# Predictions of a model fitted to DFT

[ML-r2SCAN+rVV10] Y2Sc2Bi2P (I4/mmm): elastic modulus c13 = 29 GPa
[ML-r²SCAN] Ge₄Sr₃Zn₄ (Immm, No. 71): elastic modulus c13 = 30 GPa
[ML-r2SCAN+rVV10] Cu₃MgP₃SnTe₄ (P6₃mc, No. 186): elastic modulus c13 = 37 GPa
[ML-r2SCAN+rVV10] H₄O₃S₂Se₁₁ (P2₁, No. 4): elastic modulus c13 = 8 GPa